These calculated values have been blurred a little, so none is exact

compound  space group  case  theory  remark  result
bixbyite indium oxide  #206  vacancy-assisted diffusion of substitutional Sc on In sites, q=-3  approximate HSE06  -  migration barrier in all three dimensions 2.79 eV
ZnSe (zinc selenide)  -  H hopping between interstitial positions, q=-1  approximate r2SCAN  -  migration barrier in all three dimensions 1.21 eV
monoclinic zirconia  -  Ge_Zr–Ti_Zr center  approximate HSE06  the host may rearrange around Ge_Zr–Ti_Zr(+2)  association energy for (Ge_Zr-Ti_Zr)⁺² formed from Ge_Zr⁺¹ + Ti_Zr⁺¹ (energy cost of separating the pair) 0.52 eV
GaN (gallium nitride)  -  Be_Ga–P_N center  approximate HSE06  Be_Ga–P_N can rearrange into a lower defect  association energy for (Be_Ga-P_N)⁺¹ formed from Be_Ga⁰ + P_N⁺¹ (energy cost of separating the pair) 1.61 eV
C (carbon)  #227  Ge_C–Hᵢ center  approximate HSE06  Ge_C–H_i(0) is lower with its parts further apart  (+1/0) donor level above the valence band 2.24 eV
GeO2  P42/mnm  F migration by the vacancy mechanism, rutile, on O's site, paired with a vacancy of O, charge +3  approximate r2SCAN  The guest and the vacancy have formal charges of one sign, so they may repel, and be kept together only by the definition  migration energy barrier along the [0 0 1] direction 1.69 eV
zinc-blende AlAs  F-43m  Si on Al's site next to a vacancy of As  approximate HSE06  Si_Al–v_As can rearrange into a lower defect  association energy for (Si_Al-V_As)⁰ formed from Si_Al⁺¹ + V_As⁻¹ (energy cost of separating the pair) 1.15 eV
β-gallium oxide  -  Cl_O–Cl_O center  approximate HSE06  -  association energy for Fermi level at the host's own trapped hole's level (energy cost of separating the pair) -0.41 eV
cassiterite (tin dioxide)  -  In_Sn–Hᵢ center  approximate HSE06  -  association energy for (In_Sn-Hᵢ)⁰ formed from In_Sn⁻¹ + Hᵢ⁺¹ (energy cost of separating the pair) 0.46 eV
4H-silicon carbide  -  B_C–Cl_C center  approximate HSE06  -  association energy for p-type limit, E_F = E_v (energy cost of separating the pair) 1.02 eV
zircon-type ZrSiO₄  -  La_Zr–P_Si center  approximate HSE06  -  association energy for E_F = E_v + E_g/2 (energy cost of separating the pair) 0.9 eV
alpha-Al2O3  R-3c  interstitial Cu  approximate HSE06  -  (+2/+1) double donor level above the valence band 2.7 eV
ZnO (zinc oxide)  -  N_O–S_O center  approximate HSE06  N_O–S_O(+4) may not be converged; N_O–S_O can rearrange into a lower defect  (+4/+3) transition level above the valence band 0.68 eV
hexagonal boron nitride  -  Be_B–Mg_B center  approximate HSE06  Be_B–Mg_B(+2) can rearrange into a lower defect; the host may rearrange around Be_B–Mg_B(+1)  (+2/+1) double donor level above the valence band -0.05 eV
alpha-quartz SiO2  P3221  B on Si's site next to Sn on Si's site  approximate HSE06  the host may rearrange around B_Si–Sn_Si(+1)  (+1/0) donor level above the valence band 0.58 eV
HfO2  Pca21  C on O's site next to Mg on Hf's site  approximate HSE06  C_O–Mg_Hf(-2) has rearranged away from the named sites; the host may rearrange around C_O–Mg_Hf(-2)  (-1/-2) double acceptor level above the valence band 3.88 eV